Rough figures, taken from calculations and perturbed at random

formula & space group & case & method & remark & result \\
\hline
zinc oxide (ZnO) & - & defect pair of an Al-on-Zn substitution and an Ag-on-Zn substitution (Al$_\text{Zn}$–Ag$_\text{Zn}$) & approximate DFT-HSE06 & - & (+/0) CTL above the VBM 1.01 eV \\
cubic Sc2O3 & Ia-3 & Al on Sc's site next to N on O's site & approximate DFT-HSE06 & Al_Sc–N_O(+5) can rearrange into a lower defect; the host may rearrange around Al_Sc–N_O(+5) & (5+/4+) CTL above the VBM 0.41 eV \\
alpha-quartz SiO2 & P3221 & S on O's site next to Sn on Si's site & approximate DFT-HSE06 & S_O–Sn_Si(+3) may not be converged & (3+/+) CTL above the VBM 1.2 eV \\
monoclinic zirconia & P2$_1$/c & defect pair of a Ta-on-Zr substitution and an Al-on-Zr substitution (Ta$_\text{Zr}$–Al$_\text{Zr}$) & approximate DFT-HSE06 & - & (+/0) CTL above the VBM 0.66 eV \\
alpha-alumina & - & defect pair of an Y-on-Al substitution and a La-on-Al substitution (Y$_\text{Al}$–La$_\text{Al}$) & approximate DFT-HSE06 & - & (0/−) CTL above the VBM 8.43 eV \\
aluminum nitride (AlN) & - & defect pair of a C-on-N substitution and a Be-on-Al substitution (C$_\text{N}$–Be$_\text{Al}$) & approximate DFT-HSE06 & Be_Al–C_N(+6) can rearrange into a lower defect; Be_Al–C_N(+6) may not be converged; Be_Al–C_N(+4) may not be converged & (6+/4+) CTL above the VBM 0.56 eV \\
monoclinic hafnium oxide & - & Al-on-Hf substitution (Al$_\text{Hf}$) & approximate DFT-HSE06 & the host may rearrange around Al_Hf(+1) & (+/0) CTL above the VBM 0.8 eV \\
hexagonal lanthanum oxide & - & C-on-La substitution (C$_\text{La}$) & approximate DFT-HSE06 & C_La(-3) can rearrange into a lower defect; C_La can rearrange into a lower defect; the host may rearrange around C_La(-4); the host may rearrange around C_La(-3) & (3−/4−) CTL above the VBM 4.25 eV \\
cubic yttrium oxide & - & defect pair of a N-on-O substitution and a Ca-on-Y substitution (N$_\text{O}$–Ca$_\text{Y}$) & approximate DFT-HSE06 & the host may rearrange around Ca_Y–N_O(+5); Ca_Y–N_O(+5) may not be converged & (5+/3+) CTL above the VBM 0.8 eV \\
β-silicon nitride & - & defect pair of a Hf-on-Si substitution and a Hf-on-Si substitution (Hf$_\text{Si}$–Hf$_\text{Si}$) & approximate DFT-HSE06 & some electrons of Hf_Si–Hf_Si(-3) may be the host's own & (2−/3−) CTL above the VBM 5.38 eV \\
3C-silicon carbide & F-43m & defect pair of a C-on-Si antisite and a B-on-Si substitution (C$_\text{Si}$–B$_\text{Si}$) & approximate DFT-HSE06 & - & (+/0) CTL above the VBM 0.59 eV \\
wurtzite GaN & P63mc & C on N's site next to Si on Ga's site & approximate DFT-HSE06 & - & (+/0) CTL above the VBM -0.17 eV \\
diamond cubic Si & Fd-3m & Zn on Si's site next to a vacancy of Si & approximate DFT-HSE06 & - & (0/−) CTL above the VBM 0.65 eV \\
alpha-quartz germanium dioxide & - & defect pair of an Y-on-Ge substitution and a N-on-O substitution (Y$_\text{Ge}$–N$_\text{O}$) & approximate DFT-HSE06 & N_O–Y_Ge can rearrange into a lower defect & (−/2−) CTL above the VBM 3.69 eV \\
molybdenite (molybdenum disulfide) & P6$_3$/mmc & defect pair of a vacancy on the Mo sublattice and a C-on-S substitution (V$_\text{Mo}$–C$_\text{S}$) & approximate DFT-HSE06 & C_S–v_Mo(-2) can rearrange into a lower defect; C_S–v_Mo can rearrange into a lower defect & (−/2−) CTL above the VBM 1.73 eV \\
β-Ga2O3 & C2/m & Ca on Ga's site next to interstitial Li & approximate DFT-HSE06 & - & (+/0) CTL above the VBM 0.61 eV \\